A machine-learned model estimated all of the following values to approximate the stated functional; they are not calculations or measurements. Some random noise has been added.

When a defect pair of the W interstitial and substitutional Au (W_{i}–Au_{Ge}) in diamond-cubic germanium is treated with ML-predicted HSE, the pairing energy for neutral pair from neutral constituents (positive = bound) is 1.49 eV.
We report the ML-predicted HSE binding energy Eb (neutral pair from neutral constituents, isolated defects minus complex) for H on Ge's site next to interstitial Al in diamond-cubic Ge (Fd-3m) as about 3.7 eV.
The table lists the ML-predicted HSE binding energy E_b (neutral pair from neutral constituents, isolated defects minus complex) for the Cd_Ge–Sr_Si pair in zinc-blende Si0.5Ge0.5 (an ordered alloy) as about 1.91 eV.
Result for the complex formed by a H substitutional and an Al substitutional in diamond-cubic Ge, ML-predicted HSE level, binding energy (positive if they attract) (between neutral defects): 0.47 eV.
The binding energy of the added interstitial for the Cu interstitial trapped by a vacant site bordered by four Se in substitutional positions in α-Ge (remark: all defects neutral), according to ML-predicted HSE, is 1.3 eV.
In this work, the interstitial trapping energy (energy before capture minus energy after, neutral charge states throughout) for the complex formed when a single Ni interstitial joins a dopant-vacancy complex of composition Mg2V in diamond-cubic Ge (Fd-3m) at the ML-predicted HSE level is 1.22 eV.
The ML-predicted HSE binding energy (positive if they attract) (between neutral defects) for a pair made of hafnium on a lattice site and chlorine on a lattice site in diamond cubic Si is about 2.59 eV.
Note on an interstitial Cu atom attached to the dopant-decorated vacancy SV in Si-I: incremental binding energy (separate cluster and interstitial minus the combined complex, all neutral) with ML-predicted HSE is 3.7 eV.
Applied to the B(Si)-Ta(i) associate in elemental silicon (Si), ML-predicted HSE gives the binding energy for neutral defects (> 0 is attractive) as 1.76 eV.
Using ML-predicted HSE, we find that the binding energy of the complex for neutral defects (> 0 is attractive) for a substitutional S dopant neighboring a N interstitial defect (S_Si–N_i) in diamond cubic silicon (Fd-3m, cubic) is 1.5 eV.
ML-predicted HSE | a complex of a Nb interstitial defect and a substitutional Bi atom (Nb_i–Bi_Si) in silicon-I | Eb (positive if bound) for neutral pair from neutral constituents | about 0.35 eV
If ML-predicted HSE is used for the complex formed by a substitutional P dopant and a substitutional La dopant in diamond-cubic Ge, the resulting complex binding energy (> 0 is attractive) for neutral defects is about 2.01 eV.
Density functional theory with ML-predicted HSE puts the E_bind (neutral defects, energy cost of separating the pair) for Pt on Ge's site next to Sn on Si's site in zinc-blende SiGe (F-43m, an ordered alloy) at about 0.3 eV.
Note that the ML-predicted HSE total neutral-cluster binding energy for a single Sb3V defect in Si-I is 4.3 eV.
